A (001)-oriented surface of monoclinic Tb2O2(CO3) in C2, monoclinic was studied in ML-r2SCAN (remark: 4f levels left out), where its ionization potential equals 5.96 eV. amorphous Al52Ta38Hf10 oxynitride with 17% N was studied in ML-r2SCAN+rVV10 (remark: a learned potential made the glass), where its density equals 6.39 g/cm³. the Bi2O3(−101)/Au(111) interface was studied in ML-r2SCAN+rVV10 with HSE06 band edges, where its electron barrier equals 2.07 eV. Within ML-RPBE, the (110) surface of LuHf2Pt3SnGeBi in C2221 is found to have an adsorption energy of H by RPBE of -0.35 eV. the junction between PbSnO3 and SrZrxTi1−xO3 (x = 0.25) on KNbO3(001) was studied in an ML model of a dielectric-dependent hybrid with spin–orbit coupling (remark: this method failed a lab check), where its hole barrier from the first layer into the second equals 0.49 eV. Ca2CuSb2 in C2/m was studied in ML-r2SCAN+rVV10, where its plasma frequency equals 0.98 eV. trigonal Na3Sc(PO4)2 in P3_121, trigonal was studied in ML-r2SCAN, where its hole mass equals 8.5 m_e. Within ML-r2SCAN, amorphous Sn81Si19 oxide (remark: a learned potential made the glass) is found to have a static dielectric constant of 12.6. non-crystalline Zn–Ga–O (30.9 at.% Zn, 15.2 at.% Ga and 53.8 at.% O) was studied in ML-r2SCAN+rVV10 (remark: a learned potential made the glass), where its formation energy equals -1.71 eV/atom. Within ML-r2SCAN, orthorhombic Cr2RhSn(010) in Imm2, orthorhombic is found to have a surface energy of 1.51 J/m2. A H interstitial in tetragonal ZrSn3O8 in P-42_1m, tetragonal was studied in ML-HSE06 (remark: further charges may be stable), where its transition level above valence band (+1/0) equals 3.50 eV. Within ML-HSE06 on a learned potential's paths, migration of the Li vacancy in orthorhombic CsLi2I3 in Pcca, orthorhombic (ion charge: 1, path: the easiest) is found to have a migration barrier of 0.24 eV. Within ML-r2SCAN+rVV10, monoclinic Cs2Na4ScI2Br7 in P2_1/m, monoclinic is found to have an electron effective mass of 13.5 m_e. Within ML-r2SCAN+rVV10 with HSE06 band edges, Mn on Te's site in Te2SO7 in Pmn21 (remark: further charges may be stable) is found to have a transition level above valence band (0/-1) of 1.73 eV. triclinic Sr2MgGe2OS6 in P-1, triclinic was studied in ML-r2SCAN, where its electron effective mass equals 0.61 m_e. LaIr2 on AlN(000-1) was studied in ML-r2SCAN, where its interface energy equals 1.82 J/m². Within ML-r2SCAN+U, triclinic K2Sr9Ca3Al12O4 in P1, triclinic is found to have a formation energy of -0.97 eV/atom. Within ML-r2SCAN+U, BaCr3(CO3)4 in R32 is found to have a bulk modulus of 117 GPa. Within ML-r2SCAN, monoclinic Au3NbTe4 in P2, monoclinic is found to have a plasma frequency of 1.19 eV. orthorhombic Zr14Be21In9Ni2Ag7 in Cmc2_1, orthorhombic was studied in ML-r2SCAN+rVV10, where its bulk modulus equals 118 GPa. Within ML-r2SCAN+rVV10, hexagonal Sr5V3O13 in P6_3/m, hexagonal (remark: without LO-TO splitting) is found to have a highest zone-center phonon of 929 cm-1. Within ML-r2SCAN+rVV10, bilayer FeCl2 (remark: this method failed a lab check) is found to have a work of separation of 0.207 J/m². Within ML-r2SCAN+rVV10 with HSE06 band edges, CaZn2As2(10-11)/ScPtSb(110) is found to have a valence offset (film less substrate) of -0.54 eV. In0.0625Ga0.9375P0.5625Sb0.4375/In0.3125Al0.6875As0.125P0.875 on ZnSe(110) was studied in ML-HSE06 with spin–orbit coupling (remark: this method failed a lab check), where its hole barrier from the first layer into the second equals 1.11 eV.